These calculated values have been blurred a little, so none is exact.

Next is O dissolved in Co at 750 K, where approximate r2SCAN meta-GGA puts the free energy of segregation to grain boundaries at -1.12 eV.
Question: For B on Al's site next to a vacancy of Al in wurtzite AlN (P63mc) (remark: B_Al–v_Al can rearrange into a lower defect), what is the transition level above valence band (-1/-2) in approximate HSE06 hybrid DFT? Answer: 2.65 eV.
For the interface of Si<sub>0.75</sub>Ge<sub>0.25</sub> grown on (001) silicon (remark: the alloy is an ordered stand-in), the conduction band offset (Si0.75Ge0.25 less Si) at the approximate HSE06 hybrid DFT level of theory is 0.1 eV.
Estimated hole barrier for Pd<sub>3</sub>Sn(110) deposited on BAs(110) (remark: this method failed a lab check: a barrier's change between two metals on one substrate) (approximate r2SCAN+rVV10 with HSE06 band edges): about 0.7 eV.
Checked the approximate r2SCAN meta-GGA binding energy (positive if they attract) (C_O(-1) + C_O(-1) → C_O–C_O(-2)) for a nearest-neighbor C<sub>O</sub>–C<sub>O</sub> pair in monoclinic hafnium oxide (P2<sub>1</sub>/c) (remark: a level of C_O–C_O may be missing) and got about 2.16 eV.
With the approximate PBE0 functional, the binding energy (positive if they attract) (Be_Ga(-1) + v_O(0) → Be_Ga–v_O(-1)) for a nearest-neighbor Be<sub>Ga</sub>–V<sub>O</sub> pair in monoclinic gallium oxide works out to about 0.33 eV.
Evaluating the segregation energy at the deepest site for La dissolved in Ta at 650 K with approximate r2SCAN meta-GGA gives about -1.39 eV.
